Predictions of a model fitted to DFT for possibly hypothetical materials (not calculations)

According to ML-r2SCAN+rVV10, melt-quenched amorphous GeS (atomic ratio Ge:S = 32:68) (remark: a learned potential made the glass) has a material density of 2.6 g/cm³. At the ML-r2SCAN+rVV10 level, melt-quenched amorphous GeSiTeSe (atomic ratio Ge:Si:Te:Se = 22:18:42:18) (remark: a learned potential made the glass) shows a material density of 4.5 g/cm³. At the ML-r2SCAN+rVV10 level, melt-quenched amorphous Si–Al–Ca–O (16.1 at.% Si, 14.2 at.% Al, 8.1 at.% Ca and 61.6 at.% O) (remark: a learned potential made the glass) shows a material density of 2.7 g/cm³. According to ML-r2SCAN+rVV10, amorphous Cr93Te7 oxide (remark: a learned potential made the glass) has a material density of 4.1 g/cm³. At the ML-r2SCAN level, melt-quenched amorphous NbN (atomic ratio Nb:N = 22:78) (remark: a learned potential made the glass) shows a material density of 4.5 g/cm³. According to ML-r2SCAN+rVV10, amorphous Nb21Sb18In16Te45 (remark: a learned potential made the glass) has a material density of 6.1 g/cm³. According to ML-r2SCAN, a-ZrHf (atomic ratio Zr:Hf = 57:43) (remark: a learned potential made the glass) has a material density of 9.6 g/cm³. According to ML-r2SCAN+rVV10, amorphous Al76Ge24 oxide (remark: a learned potential made the glass) has a material density of 3.6 g/cm³. According to ML-r2SCAN, amorphous Ni56Fe13Co13Ta18 (remark: a learned potential made the glass) has a material density of 11.0 g/cm³. At the ML-r2SCAN+rVV10 level, amorphous Si70W17Mg13 oxide (remark: a learned potential made the glass) shows a material density of 3.1 g/cm³. At the ML-r2SCAN+rVV10 level, melt-quenched amorphous Al–B–Nb–O (30.8 at.% Al, 7.5 at.% B, 1.2 at.% Nb and 60.5 at.% O) (remark: a learned potential made the glass) shows a material density of 3.1 g/cm³. At the ML-r2SCAN+rVV10 level, melt-quenched amorphous Al–Si–O–N (21.5 at.% Al, 19.1 at.% Si, 37.4 at.% O and 22 at.% N) (remark: a learned potential made the glass) shows a material density of 2.9 g/cm³.